Estimates, from a fitted model

For each compound: ML-estimated a lattice parameter [Angstrom]; ML-estimated room-temperature thermal conductivity [W/(cm K)]; ML-estimated Debye temperature Θ_D [K]; ML-estimated average volume per atom [Å³]
BO₃Si (R3̄c), 5.442, 0.18, 736, 10.3
Cl₃Sn (R3̄), 8.02, 0.008, 147, 29
AgO₂Y (R3̄m), 3.459, 0.068, 304, 16.3
Cs₅CuFe₆Se₂₇ (P31c), 10.53, 0.009, 163, 29
HoKSe2 (R-3m), 4.175, 0.029, 237, 28
As₂Ir₂Sc (P4/nmm), 4.980, 0.08, 252, 16.5
BC₂V₃ (P6₃/mmc), 2.987, 0.40, 838, 9.5
AlBaNaP₂ (I4/mmm), 5.433, 0.018, 312, 25
MgAl₂C₁.₈N₀.₂ (P3̄m1), 3.338, 0.10, 744, 11.5
LuF3Se7 (R-3c), 10.28, 0.011, 169, 24
LuSn₃ (Pm3̄m), 4.565, 0.27, 177, 25
Zr(CuP)2 (P-3m1), 3.798, 0.15, 377, 15.4
CuNi2Sn4 (R-3m), 4.163, 0.39, 273, 18.5
Ag₂C₄N₄Sn (Fd3̄m), 10.08, 0.013, 152, 20
AuInS2 (R-3m), 3.806, 0.034, 177, 23
CeAuB4 (I4/mmm), 4.024, 0.21, 476, 11.7
AsRhSe (I4/mmm), 5.909, 0.10, 375, 17.4
Ho2InRu (P4/mmm), 3.636, 0.26, 232, 23
AsBi₂Sr₃ (P6̄2m), 9.40, 0.009, 172, 35
B₂BeSc₂Si₅ (P4/mbm), 5.976, 0.27, 617, 13.8
Zn0.97Cs0.03O (P63mc), 3.299, 0.27, 415, 12.3
CuV₂ (Fd3̄m), 5.941, 0.22, 412, 13.2
EuNi2Sb2 (I4/mmm), 4.348, 0.15, 210, 19.9
ErPPd (P6₃/mmc), 4.720, 0.028, 283, 17.7
CsF₉Mn₂Zn₂ (R3̄m), 6.40, 0.016, 334, 14.2
Ba₅Cu₃ (P4/ncc), 9.01, 0.021, 121, 40
Br₆H₈N₂Pd (P6₃mc), 7.68, 0.014, 175, 16.7
NiPS2 (P-3m1), 5.236, 0.062, 297, 17.5
Na2GaH4ClO4 (P4/nmm), 7.58, 0.021, 358, 12.1
RbP3 (I4/mcm), 9.48, 0.019, 191, 29
F₆MgSn (R3̄), 5.296, 0.062, 360, 13.5
Ir₀.₈Rh₀.₂As₃Hf₀.₀₀₄ (Im3̄), 8.69, 0.13, 347, 18.7